Rough figures, taken from calculations and perturbed at random

Q: What does approximate HSE06 hybrid DFT give for a vacancy–vacancy defect pair (VO–VO) in ferroelectric orthorhombic HfO<sub>2</sub>?
A: The transition level ε(2−/4−) measured from the VBM is 5.17 eV.